Predictions of a model fitted to DFT for known or invented materials (not simulated directly):

With ML-r2SCAN+rVV10, we obtain for Au2Ba4Ir2N3Sr2 (P3m1, trigonal) a plasma frequency of 2.93 eV.
With ML-r2SCAN+rVV10 with HSE06 band edges, we obtain for scheelite-type PbWO4 (001) with an AgMg (110) overlayer an electron barrier of 0.86 eV.
With ML-DFT-r2SCAN, we obtain for amorphous SiO2/HfO2 with an oxide layer of 50% Cs and 50% U (remark: a learned potential made the glass; this method failed a lab check; the HfO2 is largely crystalline) a threshold shift of -0.859 V.
Calculations on CoNb2W (Cmmm, orthorhombic) with ML-DFT-r2SCAN yield an estimated band gap of 0.00 eV.
Calculations on matlockite-type LaOBr (001) with a Zn (0001) overlayer with ML-r2SCAN+rVV10 (remark: this method failed a lab check) yield a work of separation of 0.28 J/m².
With ML-r2SCAN+rVV10 with HSE06 band edges, we obtain for Bi2O2Se (112) grown on BaSnO3 (100) a valence offset (film less substrate) of 1.51 eV.
Calculations on Ag2Ca3Mg6Rh8 (Ibam, orthorhombic) with ML-DFT-r2SCAN yield a formation energy of -0.32 eV per atom.
Calculations on interstitial C in C (Fd-3m) with ML-DFT-r2SCAN (remark: further charges may be stable) yield a transition level above valence band (0/-1) of 3.64 eV.
Calculations on molybdenum on the aluminum site (MoAl) in Al2InN3 (Cmc21, orthorhombic) with ML-DFT-HSE06 (remark: further charges may be stable) yield a transition level above valence band (+1/0) of 2.87 eV.
Calculations on amorphous 64.2MgO-25.8In2O3-10.1SnO2 (mol%) with ML-DFT-r2SCAN (remark: a learned potential made the glass) yield a static dielectric constant of 13.4.
With ML-r2SCAN with HSE06's shift, we obtain for amorphous Al62La14Si13Nb11 oxide (remark: a learned potential made the glass; this method failed a lab check) an estimated Tauc gap of 4.79 eV.
With ML-r2SCAN+rVV10, we obtain for amorphous 80SiO2-14.3Al2O3-5.7WO3 (mol%) (remark: a learned potential made the glass) a formation energy of -2.95 eV/atom.
With ML-DFT-HSE06, we obtain for Cs10K5Sb3Mo12O48 (Pbca) an estimated band gap of 4.45 eV.
Calculations on PtSe4Ti (P2/m, monoclinic) with ML-DFT-HSE06 yield an estimated band gap of 0.15 eV.
Calculations on Mg7Nd7Si13Y4Zn7 (Pmma, orthorhombic) with ML-DFT-PBEsol yield a phonon-limited resistivity at 300 K of 58 μΩ cm.
With ML-r2SCAN, quasi-harmonic to first order, we obtain for AlNY3 (Pm-3m, cubic) a mean linear thermal expansion at 300 K by r2SCAN of 8.2 10⁻⁶/K.
With ML-r2SCAN+rVV10, we obtain for AgK3Sn3Te8 (P4/nbm, tetragonal) an electron effective mass of 0.39 electron masses.
With ML-r2SCAN+rVV10, we obtain for CuScSnTe3 (P21/m, monoclinic) (at 300 K) an isotopically pure lattice thermal conductivity of 0.83 W/(m K).
Calculations on Ga3YZn (I4mm, tetragonal) with ML-DFT-r2SCAN yield a bulk modulus of 81 GPa.
With ML-r2SCAN+rVV10, we obtain for the AuAl2 (111)–ML α-In2Se3 (octahedral In down) interface a unrelaxed work of separation of 1.39 J/m².
Calculations on F2MgO8Ti2VZn (P1, triclinic) with ML-DFT-HSE06 yield an estimated band gap of 2.36 eV.
Calculations on a neutral vacancy on the germanium sublattice (VGe) in AlAsGe6Pt8 (P63/m, hexagonal) (Ge-rich) with ML-DFT-r2SCAN yield a formation energy of 1.22 eV.
Calculations on P4/mbm Mo3B2(201) on Pmc21 AlGaN2(100) [wurtzite (11-20)] with ML-r2SCAN+rVV10 with HSE06 band edges (remark: this method failed a lab check) yield an electron barrier of 1.69 eV.
With ML-DFT-r2SCAN, we obtain for NaPO3 (Pm-3m) a hole mass of 1.54 m_e.